Predictions of a model fitted to DFT for possibly hypothetical materials:

orthorhombic Ga₂PdNd(010) slab (Cmcm) | ML-r2SCAN | workfunction: 3.0 eV
monoclinic CoFe₁₂ScZrO₁₉ (P2₁) | ML-r2SCAN+U+rVV10 | shear modulus G: 62 GPa
junction between Al₀.₁₈₇₅Ga₀.₈₁₂₅P₀.₆₈₇₅Sb₀.₃₁₂₅ and Ga₀.₇₅In₀.₂₅As, coherently strained to (001)-oriented AlAs₀.₅₆₂₅P₀.₄₃₇₅ | ML-HSE06+SOC (remark: this method failed a lab check) | CBO (In₀.₂₅Ga₀.₇₅As − Al₀.₁₈₇₅Ga₀.₈₁₂₅P₀.₆₈₇₅Sb₀.₃₁₂₅): -0.4 eV
trigonal Fe₂Cr (P3̄m1) | ML-r2SCAN | Drude plasma energy ħΩ_p: 4.5 eV
orthorhombic CuTi₂Sr (Cmcm), neutral vacancy on the Sr sublattice, Sr-rich chemical potentials | ML-r2SCAN | E_f: 2.0 eV
tetragonal AuBi₃O₂(001) slab (P4/nmm) | ML-r2SCAN+rVV10 | surface formation energy: 0.4 J/m^2
single-layer SnSe/HfSiS interface | ML-r2SCAN+rVV10 | work of separation without relaxation: 0.4 J/m^2
melt-quenched amorphous Se₀.₄₉S₀.₃₂P₀.₁₂Al₀.₀₇ | ML-r2SCAN (remark: a learned potential made the glass) | DC dielectric constant: 8
orthorhombic LaKF₄(101) slab (Pnma), from the bulk band edges | ML-HSE06 | ionization potential (IP): 9.0 eV
Cu (111) coating on CaZrO₃ (001) | ML-r2SCAN+rVV10 with HSE06 band edges | Schottky barrier Φn: 1.9 eV
orthorhombic Pu₃Ni₂O₈(010) slab (Pmm2), from the bulk band edges | ML-HSE06 | ionization potential (IP): 6.1 eV
YCo₅/InGaP₂ (001) interface | ML-r2SCAN with HSE06 band edges (remark: this method failed a lab check) | Schottky barrier Φn: 0.6 eV
Fe3Si (Fm-3m) | ML-r2SCAN | direction-averaged coefficient of linear thermal expansion (CLTE) at 300 K: 14 10⁻⁶/K
Rh in Al at 400 K | ML-r2SCAN | Gibbs energy of GB segregation: -0.5 eV
BaTmCuS3 (Cmcm) | ML-HSE06 (remark: 4f levels left out) | predicted band gap: 2.1 eV
tetragonal SnIn₂MgAs₄(110) slab (I4̄2m), from the bulk band edges | ML-HSE06 | ionization potential (IP): 5.4 eV
Ti₄O₅ (101) (I4/m)/CaHI (001) (P4/nmm) | ML-r2SCAN+rVV10 (remark: this method failed a lab check) | W_sep: 0.6 J/m^2
orthorhombic Au₂S₃ (Fdd2), 300 K | ML-r2SCAN | lattice contribution to thermal conductivity in the isotopically pure limit: 7 W m⁻¹ K⁻¹
P63mc AlN(0001)A on I-4 ZnAl2Te4(001), fit 3 | ML-r2SCAN+rVV10 with HSE06 band edges | VBO (AlN − ZnAl₂Te₄): -2.1 eV
trigonal GaAl₆TiSc₂₅Y₂ (P3m1) | ML-r2SCAN | compression modulus: 64 GPa
AgTaSiO5 (C2/c) | ML-r2SCAN | average electron effective mass: 1.0 mₑ
orthorhombic HgCdTe₂ (Pna2₁) | ML-r2SCAN+rVV10 | isotopically pure average lattice thermal conductivity at 300 K (r2SCAN, BTE): 0.5 W m⁻¹ K⁻¹
triclinic GaTa₂Cs₂P₂IO₁₆ (P1̄) | ML-r2SCAN | compression modulus: 57 GPa
orthorhombic Au₁₈Rh₃IrV₂₀Al₆ (Immm) | ML-r2SCAN | predicted band gap: 0.0 eV
monoclinic MgAg₂C₂O₆(115) slab (Pm), from the bulk band edges | ML-r2SCAN | ionization potential (IP): 5.8 eV
6H SiC (101̄0) with a GeTe (111) (Fm3̄m) overlayer | ML-r2SCAN+rVV10 with HSE06 band edges | VBO (GeTe − SiC): 1.8 eV
monoclinic Mo₆Ba₂O₁₃(201̄) slab (C2/m) | ML-r2SCAN | ionization potential (IP): 3.6 eV
monoclinic Sr₄SbPBr₂ (P2/m) | ML-r2SCAN+rVV10 | compression modulus: 31 GPa
junction between β-Ga₁.₇₅Al₀.₂₅O₃ and β-In₀.₅Al₀.₅GaO₃, coherently strained to (001)-oriented β-Al₁.₅In₀.₅O₃ | an ML model of a dielectric-dependent hybrid+SOC (remark: this method failed a lab check) | CBO (β-Al₀.₅In₀.₅GaO₃ − β-Al₀.₂₅Ga₁.₇₅O₃): -0.2 eV
tetragonal V₂ZnK₂O₇(001) slab (P4̄2₁m), from the bulk band edges | ML-HSE06 | ionization potential (IP): 5.4 eV
hexagonal BaTi₂C(0001) slab (P6₃/mmc) | ML-r2SCAN | hydrogen adsorption energy calculated with the r²SCAN functional: -1.1 eV
Hf5Si3 on AlSb(110) | ML-r2SCAN with HSE06 band edges (remark: this method failed a lab check) | Schottky barrier Φn: 0.8 eV